Machine-learning estimates, not calculations

At the estimated r2SCAN+rVV10 level, MnIr (110) (P4/mmm) with a nickel diantimonide (010) (Pnnm) overlayer shows a work of separation of 2.63 J/m².
According to estimated r2SCAN+rVV10, Pnma Co2Si(100) on Fm-3m Al(110) has a work of separation of 4.63 J/m².
According to estimated r2SCAN+rVV10, YPt2 (100) (Fd-3m) with a TaIr3 (100) (Pm-3m) overlayer has a work of separation of 4.72 J/m².
At the estimated r2SCAN+rVV10 level, Ga2AsP (100) (P-4m2) [zincblende (110)] with a ScAlN2 (010) (Pmc21) [wurtzite (10-10)] overlayer shows a work of separation of 1.31 J/m².
According to estimated r2SCAN+rVV10, niobium iron antimonide (110) (F-43m) with an iron (100) (Im-3m) overlayer (remark: this method failed a lab check: work of separation) has a work of separation of 3.51 J/m².
According to estimated r2SCAN+rVV10, silicon nitride (10-10) (P31c) with a CaAg (001) (Cmcm) overlayer (remark: this method failed a lab check: work of separation) has a work of separation of 2.46 J/m².
At the estimated r2SCAN+rVV10 level, Ti3Ge (110) (I-4) with a TaRu (101) (P4/mmm) overlayer shows a work of separation of 3.66 J/m².
At the estimated r2SCAN+rVV10 level, tantalum disulfide (0001) (P63/mmc) with a ditantalum silicide (112) (I4/mcm) overlayer shows a work of separation of 2.6 J/m².
According to estimated r2SCAN+rVV10, InGaSb2 (001) (P-4m2) [zincblende (100)] with a copper (100) (Fm-3m) overlayer (remark: this method failed a lab check: work of separation) has a work of separation of 1.7 J/m².
According to estimated r2SCAN+rVV10, nickel disilicide (110) (Fm-3m) with a LaCuO3 (01-12) (R-3c) overlayer has a work of separation of 4.42 J/m².
According to estimated r2SCAN+rVV10, sodium magnesium fluoride (001) (Pnma) with a zinc monoarsenide (010) (Pbca) overlayer has a work of separation of 0.47 J/m².
At the estimated r2SCAN+rVV10 level, Ni5Ge3 (110) (C2) with a lutetium (10-11) (P63/mmc) overlayer shows a work of separation of 3.8 J/m².
According to estimated r2SCAN+rVV10, Pnna BiNbO4(010) on Fm-3m CaF2(110) has a work of separation of 0.63 J/m².
At the estimated r2SCAN+rVV10 level, MgO2H2 (0001) (P-3m1) with a 4H silicon carbide (0001)B overlayer shows a work of separation of 1.07 J/m².
At the estimated r2SCAN+rVV10 level, Gd2BiO2 (101) (I4/mmm) with a manganese arsenide (10-11) (P63/mmc) overlayer shows a work of separation of 1.35 J/m².
According to estimated r2SCAN+rVV10, P3112 V6C5(0001) on P21/m TiS3(001) (remark: this method failed a lab check: work of separation) has a work of separation of 2.14 J/m².
According to estimated r2SCAN+rVV10, tungsten diboride (0001) (P63/mmc) with a Zr5Al3C (0001) (P63/mcm) overlayer has a work of separation of 4.8 J/m².
According to estimated r2SCAN+rVV10, Pm-3m ScPd3(111) on R-3 MgTiO3(01-12) (remark: this method failed a lab check: work of separation) has a work of separation of 1.76 J/m².
According to estimated r2SCAN+rVV10, P2/c YTaO4(001) on P4/nmm WO3(001) has a work of separation of 0.73 J/m².
At the estimated r2SCAN+rVV10 level, palladium (111) (Fm-3m) with a titanium (10-11) (P63/mmc) overlayer shows a work of separation of 5.6 J/m².
At the estimated r2SCAN+rVV10 level, niobium disilicide (10-11) (P6222) with a HfSiS (001) (P4/nmm) overlayer shows a work of separation of 1.15 J/m².
At the estimated r2SCAN+rVV10 level, Cu6Sn5 (001) (C2/c) with a HfW2 (100) (Fd-3m) overlayer shows a work of separation of 3.78 J/m².
According to estimated r2SCAN+rVV10, Ba2ZnBi2 (110) (Ibam) with a hafnium ditelluride (0001) (P-3m1) overlayer (remark: this method failed a lab check: work of separation) has a work of separation of 0.51 J/m².
According to estimated r2SCAN+rVV10, AuSn (0001) (P63/mmc) with a LaRu2 (100) (Fd-3m) overlayer has a work of separation of 3.04 J/m².
According to estimated r2SCAN+rVV10, lead (001) deposited on aluminum fluoride (11−20) (rhombohedral trifluoride type) (remark: this method failed a lab check: a work of adhesion's change between two substrates) has a work of separation of 0.27 J/m².
According to estimated r2SCAN+rVV10, Y2BiO2 (001) (I4/mmm) with an YPt2 (111) (Fd-3m) overlayer has a work of separation of 3.15 J/m².
At the estimated r2SCAN+rVV10 level, vanadium pentoxide (001) (P21/m) with a Ru7B3 (0001) (P63mc) overlayer (remark: this method failed a lab check: work of separation) shows a work of separation of 1.97 J/m².
At the estimated r2SCAN+rVV10 level, PdHg (111) (P4/mmm) with a vanadium (100) (Im-3m) overlayer shows a work of separation of 3.64 J/m².
At the estimated r2SCAN+rVV10 level, tantalum monoboride (010) (Cmcm) with a nickel arsenide (10-11) (P63/mmc) overlayer shows a work of separation of 4.6 J/m².
At the estimated r2SCAN+rVV10 level, Fm-3m Rb2PtCl6(100) on Pm-3m Ca3SnO(100) shows a work of separation of 1.28 J/m².
According to estimated r2SCAN+rVV10, titanium nickel tin (110) (F-43m) with a nickel monoaluminide (110) (Pm-3m) overlayer (remark: this method failed a lab check: work of separation) has a work of separation of 3.82 J/m².
At the estimated r2SCAN+rVV10 level, potassium tetrachloroplatinate (111) (P4/mmm) with a cadmium silicon arsenide (110) (I-42d) overlayer shows a work of separation of 0.29 J/m².